Approximate values from a learned model (not first-principles results)

ML-r²SCAN gives tetragonal Sc5TlAl4 [P4/mmm, tetragonal] a 550 nm reflectance of 58.6 %.